Calculated results with some random noise added

A Zn monovacancy complexed with S incorporated on the O sublattice in wurtzite ZnO was studied in approximate HSE06 (remark: S_O–v_Zn can rearrange into a lower defect), where its E_bind for S_O[0] + V_Zn[-2] ⇌ (S_O–V_Zn)[-2] (energy cost of separating the pair) equals 0.55 eV. Sn incorporated on the Hf sublattice complexed with S incorporated on the O sublattice in baddeleyite-type HfO2 was studied in approximate HSE06 (remark: S_O–Sn_Hf(+8) has rearranged away from the named sites; the host may rearrange around S_O–Sn_Hf(+8); S_O–Sn_Hf(+8) may not be converged; S_O(+8) may not be converged; a level of S_O–Sn_Hf may be missing), where its E_bind for Fermi level at the host's own trapped hole's level (energy cost of separating the pair) equals 0.13 eV. Within approximate HSE06, O incorporated on the S sublattice complexed with O incorporated on the S sublattice in molybdenite (MoS2) (space group P63/mmc) is found to have an E_bind for Fermi level at the valence band maximum (energy cost of separating the pair) of 0.45 eV. A Ga monovacancy complexed with Cd incorporated on the Ga sublattice in α-GaN was studied in approximate HSE06 (remark: Cd_Ga–v_Ga(0) can rearrange into a lower defect; the host may rearrange around Cd_Ga–v_Ga(0); Cd_Ga–v_Ga can rearrange into a lower defect), where its E_bind for Fermi level in the middle of the gap (energy cost of separating the pair) equals -0.12 eV. Within approximate HSE06, Ti incorporated on the Hf sublattice complexed with Mg incorporated on the Hf sublattice in ordered Hf0.5Zr0.5O2 (space group Pc) (ordered alloy) (remark: the host may rearrange around Mg_Hf(0)) is found to have an E_bind for neutral pair from neutral constituents (energy cost of separating the pair) of 0.22 eV. An O monovacancy complexed with F incorporated on the O sublattice in cubic Y2O3 (space group Ia-3) was studied in approximate HSE06, where its E_bind for F_O[+1] + V_O[0] ⇌ (F_O–V_O)[+1] (energy cost of separating the pair) equals -0.29 eV. B on Si's site next to a vacancy of Si in 3C-SiC (space group F-43m) was studied in approximate HSE06 (remark: B_Si–v_Si(0) can rearrange into a lower defect; B_Si–v_Si can rearrange into a lower defect; v_Si can rearrange into a lower defect), where its E_bind for neutral pair from neutral constituents (energy cost of separating the pair) equals 1.13 eV. Within approximate HSE06, Zn incorporated on the Al sublattice complexed with Ti incorporated on the Al sublattice in 2H-AlN is found to have an E_bind for Ti_Al[+1] + Zn_Al[0] ⇌ (Ti_Al–Zn_Al)[+1] (energy cost of separating the pair) of 0.66 eV. An O monovacancy complexed with Al incorporated on the Ge sublattice in hexagonal GeO2 was studied in approximate HSE06, where its E_bind for Al_Ge[-1] + V_O[0] ⇌ (Al_Ge–V_O)[-1] (energy cost of separating the pair) equals -0.7 eV. A N interstitial defect complexed with a substitutional Ge atom in diamond cubic Si was studied in approximate HSE06, where its E_bind for Fermi level at the conduction band minimum (energy cost of separating the pair) equals 0 eV. A W monovacancy complexed with O incorporated on the S sublattice in tungstenite (WS2) (space group P63/mmc) was studied in approximate HSE06 (remark: O_S–v_W(-3) may not be converged; v_W(-3) may not be converged), where its E_bind for O_S[0] + V_W[-3] ⇌ (O_S–V_W)[-3] (energy cost of separating the pair) equals 0.35 eV. Within approximate HSE06, Sn incorporated on the Si sublattice complexed with C incorporated on the O sublattice in low quartz (SiO2) is found to have an E_bind for C_O[0] + Sn_Si[0] ⇌ (C_O–Sn_Si)[0] (energy cost of separating the pair) of 0.88 eV. Ti incorporated on the Al sublattice complexed with Mg incorporated on the Al sublattice in α-Al2O3 was studied in approximate HSE06, where its E_bind for Mg_Al[-1] + Ti_Al[+1] ⇌ (Mg_Al–Ti_Al)[0] (energy cost of separating the pair) equals 0.06 eV. Sn incorporated on the Ga sublattice complexed with Li incorporated on the Ga sublattice in monoclinic Ga2O3 was studied in approximate HSE06, where its E_bind for Li_Ga[+1] + Sn_Ga[+1] ⇌ (Li_Ga–Sn_Ga)[+2] (energy cost of separating the pair) equals -0.36 eV. S on C's site next to Sn on C's site in C (space group Fd-3m) was studied in approximate HSE06 (remark: S_C–Sn_C(-2) has rearranged away from the named sites; the host may rearrange around S_C–Sn_C(-2); S_C–Sn_C(-2) may not be converged), where its E_bind for Fermi level at the conduction band minimum (energy cost of separating the pair) equals 2.16 eV. Ge on In's site next to Zn on In's site in bixbyite In2O3 (space group Ia-3) was studied in approximate HSE06, where its E_bind for Ge_In[+1] + Zn_In[-1] ⇌ (Ge_In–Zn_In)[0] (energy cost of separating the pair) equals 0.46 eV. Within approximate HSE06, Y incorporated on the Zr sublattice complexed with Y incorporated on the Zr sublattice in zircon-type ZrSiO4 is found to have an E_bind for Y_Zr[-1] + Y_Zr[-1] ⇌ (Y_Zr–Y_Zr)[-2] (energy cost of separating the pair) of 0.22 eV. Within approximate HSE06, O incorporated on the N sublattice complexed with C incorporated on the Si sublattice in β-Si3N4 (remark: the host may rearrange around O_N(-1)) is found to have an E_bind for C_Si[-1] + O_N[-1] ⇌ (C_Si–O_N)[-2] (energy cost of separating the pair) of 1.96 eV. O on N's site next to a vacancy of N in Si2N2O (space group Cmc21) was studied in approximate HSE06 (remark: v_N(0) can rearrange into a lower defect; v_N can rearrange into a lower defect), where its E_bind for neutral pair from neutral constituents (energy cost of separating the pair) equals 3.28 eV. Within approximate HSE06, the O self-interstitial complexed with Ge incorporated on the Zr sublattice in monoclinic ZrO2 (space group P21/c) is found to have an E_bind for Ge_Zr[-2] + O_i[-2] ⇌ (Ge_Zr–O_i)[-4] (energy cost of separating the pair) of 0.28 eV. Within approximate HSE06, a F interstitial defect complexed with a substitutional B atom in diamond-cubic Ge (space group Fd-3m) is found to have an E_bind for B_Ge[-1] + F_i[+1] ⇌ (B_Ge–F_i)[0] (energy cost of separating the pair) of 0.8 eV. Within approximate HSE06, Al on Ti's site next to F on O's site in anatase TiO2 (space group I41/amd) is found to have an E_bind for neutral pair from neutral constituents (energy cost of separating the pair) of 3.38 eV.